ML estimates for known or invented materials (not simulated directly)

[ML-HSE06] ordered GaAs₀.₈₇₅P₀.₁₂₅ (space group R3): energy of formation = -0.45 eV per atom
[ML-r2SCAN+rVV10] La5Cu4Ag (space group P3221): shear modulus = 14.5 GPa
[ML-r2SCAN] Ca₂Ir₅Ga₂Sn (space group P4/mbm): predicted band gap = 0.00 eV
[ML-r2SCAN] amorphous SiO₂/HfO₂ stack with an oxide layer whose cations are 75% promethium and 25% uranium (remark: a learned potential made the glass; this method failed a lab check; the HfO2 is largely crystalline): threshold shift = -0.365 V
[ML-r2SCAN] a-AlSiON (27.7 at.% Al, 13.6 at.% Si, 38.8 at.% O and 20 at.% N) (remark: a learned potential made the glass): formation energy = -2.35 eV/atom
[an ML model of a learned potential] amorphous S13Si28Te59: density = 4.01 g/cm³
[ML-r2SCAN] Li₂Pt₂As (space group Immm): bulk modulus = 101 GPa
[ML-r2SCAN+rVV10 with HSE06 band edges] AgScP₂S₆ (space group P-31c), N on the S site (N_S) (remark: further charges may be stable): transition level above valence band (0/-1) = 0.69 eV
[ML-r2SCAN] Lu6TeO12 (space group R-3), (0001) surface: ionization potential = 6.30 eV
[ML-r2SCAN with HSE06 band edges] ordered AgGaSe₁.₅Te₀.₅ (space group C2), Si on the Ga site (Si_Ga) (remark: further charges may be stable): transition level above valence band (+1/0) = 1.35 eV
[ML-r2SCAN] BaAl₂O₄ (space group Ama2): electronic permittivity by r2SCAN = 2.84
[ML-r2SCAN] dinickel boride on an AlGaN₂(0001) substrate: interface energy = 2.04 J/m²
[ML-r2SCAN+rVV10] C14H11LiO4 (space group Aem2): mean electron mass = 5.2 electron masses
[ML-r2SCAN+U and HSE06] BaPuFe₂P₂O₁₁ (space group C2/m): static permittivity = 13.3
[ML-r2SCAN0] DyBO3 (space group P-1): static permittivity = 10.6
[ML-r2SCAN] Lu₂Pd₂O₇ (space group Fd-3m), temperature: 300: mean lattice thermal conductivity with one isotope of each element at 300 K by the Boltzmann equation in r2SCAN = 10.7 W/(m K)
[ML-HSE06] YBO₃(021) surface (space group Pnma), from the bulk band edges: ionization potential = 7.53 eV
[ML-r2SCAN] ScThNi₆ (space group P4/mmm), neutral Ni vacancy (V_Ni), Ni-rich: defect formation energy = 0.75 eV
[ML-HSE06] Cr(NH3)2F3 (space group C2/m), (10-1) surface, from the bulk band edges: ionization potential = 7.12 eV
[ML-r2SCAN+rVV10] RbRh₂As₂ (space group I4/mmm): shear modulus = 34.4 GPa
[ML-r2SCAN+U] Ba₄CdMo₃O₁₂ (space group Immm): mean electron mass = 2.19 electron masses
[ML-r2SCAN] Ca₂Si₃Se₈ (space group C2/m): mean lattice thermal conductivity with one isotope of each element at 300 K by the Boltzmann equation in r2SCAN = 1.31 W/(m K)
[ML-r2SCAN] Sc₂MoO₅ (space group P4₂/m): energy of formation = -3.11 eV per atom
[ML-r2SCAN+rVV10] Cs₅H₃I₂ (space group C2/m), temperature: 300: mean lattice thermal conductivity with one isotope of each element at 300 K by the Boltzmann equation in r2SCAN = 0.57 W/(m K)